Learned estimates of DFT results for materials that may not exist

| crystal | method | remark | work of separation [J m⁻²] |
|---|---|---|---|
| lithium(100) on top of GaO₂H(100) | ML-r2SCAN+rVV10 | this method failed a lab check | 1.33 |